Read every value below as a machine-learned estimate of what the stated method would give, not as a calculation or measurement. Some random noise has been added.

Modelling Ge occupying one Si site at the plane of contact between Nb3Sn (relaxed from COD 1523423) and Si(001) (remark: an idealized interface) with estimated r2SCAN, one finds that the segregation energy (dopant energy at the best interface site minus that inside the semiconductor) is 0.33 eV.
If you need the incremental binding energy (separate cluster and interstitial minus the combined complex, all neutral) for a single Bi3V defect in Ge (Fd-3m) after capturing one Fe atom in an interstitial position, estimated HSE06 gives 1.2 eV.
In estimated HSE06, the defect binding energy (pair and separate parts all uncharged, positive means bound) associated with a single Te atom replacing Sb immediately neighbouring an interstitial B atom in zinc-blende GaSb is about 0.75 eV.
Here the neutral-pair binding energy (positive when the pair is more stable than its separate neutral parts) for a defect pair in SiGe, ordered as zinc blende (the real alloy is random) with the Sc-on-Ge substitution next to a vacancy on the Ge sublattice is given by estimated HSE06 as about 3.1 eV.
For the Co_i defect as a nearest neighbour of a single S vacancy in bulk 2H-MoS2, the defect-pair binding energy (all species neutral, positive for attraction) expected from estimated HSE06 is 0.8 eV.
The short answer is that the estimated r2SCAN energy of segregation (dopant at the optimal interface site minus dopant in the semiconductor) for the RhBi (relaxed from COD 9008914)/Si(001) heterointerface hosting the Sb_Si substitutional defect (remark: an idealized interface) is -0.3 eV.
For one B atom in place of a host Si atom where Ca meets SiGe(001) (remark: an idealized interface), the interface segregation energy at the estimated r2SCAN level of theory is -0.6 eV.
When the 1NN complex of interstitial Mn with one S atom in place of a host O atom in wurtzite ZnO is treated with estimated HSE06, the binding energy (separated minus paired, all defects neutral) is 0.0 eV.
With estimated r2SCAN, the segregation energy for a substitutional C atom at an interface site in the amorphous Ga2O3/Si(001) stack (remark: an idealized interface; a learned potential made the glass) is -1.7 eV.
The binding energy (separated minus paired, all defects neutral) obtained with estimated HSE06 for a defect pair in bixbyite Sc2O3 with one Hf atom in an interstitial position next to Y occupying one Sc site is about 0.84 eV.
Result for a pair of adjacent defects in In2O3 comprising one Fe atom in place of a host In atom and Au occupying one In site, estimated HSE06 level, binding energy (separated minus paired, all defects neutral): 0.2 eV.
The estimated r2SCAN+rVV10 data give the relaxed separation work for Pt(001) on La2SiO5(100) (X1 oxyorthosilicate structure) with 9.5e14 Cl atoms per square centimetre trapped beneath the film (remark: this method failed a lab check: a work of adhesion's change between two substrates) as about 0.9 J/m².
Applied to an interface between TaMoN and Ge(001) containing the Nb interstitial (remark: an idealized interface), estimated r2SCAN gives the solute segregation energy (energy with the dopant at its preferred interface site less that with it in the semiconductor) as -3.8 eV.
Our estimated r2SCAN estimate of the dopant segregation energy for one B atom in place of a host Si atom at the Si(001) face beneath a layer of amorphous Ta0.7La0.3O2.2 (remark: an idealized interface; a learned potential made the glass) is about -0.2 eV.
